In place of calculations or measurements, all entries below give a machine-learned model's estimate of what the named method would yield. Some random noise has been added.

System: an interface between CuAl and Si(111) containing the Ge-on-Si substitution (remark: an idealized interface); functional: surrogate r2SCAN; best-site segregation energy: 0.47 eV.
The surrogate r2SCAN dopant segregation energy (best interface site relative to the semiconductor interior, negative if the interface is preferred) for S occupying one Ge site placed at the Ru-on-Ge(001) interface (remark: an idealized interface) is -3.0 eV.
Surrogate r2SCAN | an interface between TaGe₂ and Si(110) containing substitutional Se on the Si site (remark: an idealized interface) | dopant segregation energy | -2.4 eV
Density functional theory with surrogate r2SCAN puts the best-site segregation energy (interface minus semiconductor interior) for the Be-on-Si substitution at the boundary between Si(001) and a film of AuAl₂ (remark: an idealized interface) at -1.41 eV.
For a system consisting of the Hf interstitial in the interfacial region of NbO/Si(111) (remark: an idealized interface), the surrogate r2SCAN interfacial dopant segregation energy is -2.9 eV.
For reference, the surrogate r2SCAN interfacial segregation energy (energy at the preferred interface site, taking the semiconductor interior as zero) for a single Cu interstitial at the boundary between Ge(001) and a film of V (remark: an idealized interface) is -1.8 eV.
Property: solute segregation energy (energy with the dopant at its preferred interface site less that with it in the semiconductor); system: the ScGe/Ge(001) heterointerface hosting one Ag atom in an interstitial position (remark: an idealized interface); surrogate r2SCAN value: -1.07 eV.
The short answer is that the surrogate r2SCAN interface segregation energy (referenced to the dopant inside the semiconductor, negative if the best interface site attracts it) for NiGe (MnP type) on Ge(111) with one W atom in an interstitial position at the interface (remark: an idealized interface) is -2.6 eV.
Surrogate r2SCAN predicts the interface segregation energy (lowest-energy interface site minus semiconductor bulk site) for a single Pt interstitial at the interface of Si(110) with an overlayer of RhSi (remark: an idealized interface) to be -1.72 eV.
Evaluating the best-site segregation energy (interface minus semiconductor interior) for Hf₅Si₃ on Ge(111) with In on a host lattice site at the interface (remark: an idealized interface) with surrogate r2SCAN gives -0.9 eV.
The surrogate r2SCAN data give the energy of segregation (dopant at the optimal interface site minus dopant in the semiconductor) for Ni at an interstitial site at an interface site in the CoSi₂/Si(111) stack (remark: an idealized interface) as -1.1 eV.
The predicted segregation energy for C on the Si sublattice located at the SiGe(001)/NiGe (MnP type) boundary (remark: an idealized interface), using surrogate r2SCAN, is 0.5 eV.
As for one Ta atom in an interstitial position at the interface that Si(111) forms with Au (remark: an idealized interface), the bulk-to-interface segregation energy with surrogate r2SCAN comes out at -2.4 eV.
With surrogate r2SCAN, the segregation energy per dopant atom for one Mg atom in place of a host Si atom at the interface of SiGe(110) with an overlayer of SrSi (relaxed from COD 1538529) (remark: an idealized interface) is about -2.89 eV.
Question: For the Zn/Si(111) interface with the As-on-Si substitution (remark: an idealized interface), what is the minimum segregation energy (interface minus semiconductor interior, at the most favourable site) in surrogate r2SCAN? Answer: -1.2 eV.
